Machine-learning estimates for real and hypothetical materials

Task: estimate the ML-r²SCAN result for amorphous Zr0.67Pt0.19W0.09Ni0.05 (remark: a learned potential made the glass; the modulus is about 15% above a fully relaxed glass's).
Answer: Young's modulus 83 GPa

Task: estimate the ML-HSE result for S vacancy in BaZrS3 (Pnma) (remark: further charges may be stable).
Answer: transition level above valence band (+1/0) 1.80 eV

Task: estimate the ML-r2SCAN+rVV10 result for the (110) face of MgCdSi2Sb4 (#82).
Answer: surface energy 0.67 J/m²

Q: What does ML-r²SCAN give for Sn in Cu at 800 K?
A: The free energy of segregation to grain boundaries is -0.60 eV.

Q: What does ML-r²SCAN give for amorphous Zn0.6In0.3Sn0.1O1.25 (remark: a learned potential made the glass)?
A: The static dielectric constant is 14.4.

Task: estimate the ML-r2SCAN+rVV10 result for a KLaTe2(11-20)/BeO(10-10) junction (remark: this method failed a lab check).
Answer: work of separation 0.55 J/m²

Q: What does an ML model of a learned potential give for amorphous Ge0.27As0.4Se0.33?
A: The density is 4.52 g/cm³.

Q: What does ML-r²SCAN give for Pr14Cu2P6S7 (#194)?
A: The energy of formation is -1.90 eV per atom.